Surrogate-model predictions

Crystal & Space group & Case & Functional & Remark & Result \\
\hline
4H-SiC & - & Pt substituting for Si and the Fe_i defect on neighbouring sites & ML-predicted HSE06 & - & binding energy for E_F pinned at mid-gap 1.57 eV \\
CaF2 & - & Pd on interstitial sites in the +2 charge state, fluorite-type & surrogate HSE06 & - & activation energy for migration 2.13 eV \\
wurtzite AlN & P63mc & nearest-neighbor pair of a Cl_N substitution and As replacing an Al atom & ML-estimated HSE06 & - & energy released by the reaction As_Al(0) + Cl_N(0) → As_Al–Cl_N(0) 3.01 eV \\
theta-Al2O3 & - & complex of Ti on the Al sublattice and Si at a site normally held by Al at nearest-neighbour separation & ML-predicted HSE06 & shallow levels aren't counted & energy of the +1/0 transition above the valence band top 5.15 eV \\
β-Ga2O3 & - & silver atom occupying a gallium site paired with interstitial cobalt & ML-estimated HSE06 & shallow levels aren't counted & transition level for +3/+2 relative to the VBM 0.11 eV \\
ZnO & P63mc & vacancy-assisted Mn on Zn sites (with V_Zn), q = 0, wurtzite & ML-HSE06 & - & energy barrier for diffusion (excluding formation) 1.37 eV \\
diamond cubic Si & Fd-3m & single Cu interstitial immediately neighbouring the Sb_Si substitutional defect & ML-predicted HSE06 & - & binding energy for Sb_Si(+1) + Cu_i(+1) → Sb_Si–Cu_i(+2) -0.4 eV \\
InGaZnO4 & P2/m & germanium at an indium site next to a Te_O substitution, an ordered alloy & ML-estimated HSE06 & shallow levels aren't counted & transition level above valence band (+5/+3) 0.11 eV \\
hexagonal La2O3 & - & Ga on La's site next to P on O's site & ML-predicted HSE06 & shallow levels aren't counted & transition level above valence band (+1/-1) 2.74 eV \\
cubic Y2O3 & Ia-3 & Hf_Y substitution paired with substitutional Sc on the Y sublattice & ML-estimated HSE06 & shallow levels aren't counted & +2/+1 thermodynamic level (from VBM) 0.34 eV \\
ZrSiO4 & I41/amd & single In atom replacing Si directly beside substitutional Fe on the Zr site & ML-HSE06 & - & neutral binding energy 0.87 eV \\
BN & - & +2 state of substitutional Se on the N sublattice diffusing with a N vacancy, zinc-blende & surrogate r2SCAN & - & migration barrier 6.32 eV \\
rutile GeO2 & - & complex of a K_i interstitial and a N interstitial & ML-estimated HSE06 & - & fixed-charge binding energy (q = +1) 0.47 eV \\
hafnon, HfSiO4 & - & complex of a vacancy left by a missing Si atom and Zr substituting for Hf at nearest-neighbour separation & ML-HSE06 & - & fixed-charge binding energy for Zr_Hf(0) + v_Si(+2) → Zr_Hf–v_Si(+2) -0.08 eV \\
C & - & C-site As with an adjacent C vacancy with charge -1, diamond-cubic & ML-HSE06 & - & migration barrier 8.62 eV \\
GaSb-I & - & Si in place of one Sb atom beside O in place of one Sb atom & ML-HSE06 & - & binding energy (positive if they attract) (Fermi level at mid-gap) 0.23 eV \\